Neural-network predictions for materials that may not exist (not calculations):

Crystal  Symmetry  Theory  Remark  Result
CaHf4Mg3N8  C2, monoclinic  ML-r2SCAN meta-GGA  -  widest phonon gap 4 cm-1
Y2Mg3NiIrRh  Amm2  ML-r2SCAN meta-GGA  -  absorption of a small sphere in water (400 to 700 nm) 18 μm²/μm³
La3RuSn  P-1, triclinic  ML-r2SCAN meta-GGA  -  least unscreened plasma energy over polarisations 1.8 eV
Ti3AgO  Imma, orthorhombic  ML-r2SCAN meta-GGA  -  density 6.3 g/cm³
NiRhIr2  Pmm2, orthorhombic  ML-r2SCAN meta-GGA  -  resistivity times mean free path along best axis 5.1 ×10⁻¹⁶ Ω m²
film of Cu(111) on BaO(001)  -  ML-r2SCAN+rVV10  -  spacing 2.6 Å
amorphous Sn0.83Sr0.17O1.83  -  ML-r2SCAN with HSE06's shift  a learned potential made the glass; this method failed a lab check  refractive index at 633 nm 2.01
Ba2Ag2In3  C2/m, monoclinic  ML-r2SCAN meta-GGA  -  interband ε2 (1.25 eV) 27
CaAgTlBr6  P42nm, tetragonal  ML-r2SCAN meta-GGA  -  largest longitudinal d 4 pC/N
Ga7FeO12  Pc, monoclinic  ML-r2SCANh  -  estimated band gap with spin-orbit coupling 3.5 eV
Ce2Au2RhSi  P3m1  ML-r2SCAN meta-GGA  -  interband ε2 (1.5 eV) 26
Mg4TaNb3N8  R-3m, rhombohedral  ML-r2SCAN meta-GGA  probably metallic, and in good metals electrons carry most of the heat  minimum lattice thermal conductivity 2.1 W/(m K)
AgSn2Te3  Immm, orthorhombic  ML-r2SCAN meta-GGA  -  states at Fermi level 0.38 per eV per atom
Co3Rh5O12  C2/m, monoclinic  ML-r2SCAN+U  -  distance to the next valence band of its spin 0.01 eV
F-43m NbRuSb(110) on top of P41212 TeO2(101)  -  ML-r2SCAN+rVV10 with HSE06 band edges  -  conduction offset (film less substrate) -0.9 eV
Ba7Ca7Au10  C2/m  ML-r2SCAN meta-GGA  -  resistivity times mean free path along best axis 29 ×10⁻¹⁶ Ω m²